Estimates, from a fitted model

Each compound, then its ML-estimated band gap [eV]
BaO3 = 3.66
K2BH5 = 5.60
Pb0.94Sn0.07Se0.93Te0.06 = 0.16
Rb3Ta2SbSe2O13 = 3.94
Zn0.6Ga0.4P0.05Se0.95 = 2.25
Li0.67Co0.99Cu0.01O2 = 1.09
MgAsS3 = 2.70
SrSc2Se4 = 1.81
Ba0.5Mn0.5SiN2 = 3.00
S7Ru2Yb2 = 0.75
Cu1.89Li0.06Zn1.1Sn0.96Se4 = 1.03
CuZn(CN)4 = 4.34
Ba0.03Sr0.97LaClO2 = 5.24
SrHf0.57Ti0.43O3 = 3.56
BaCd2Hg9Te12 = 0.42
Cs9Bi13S24 = 1.31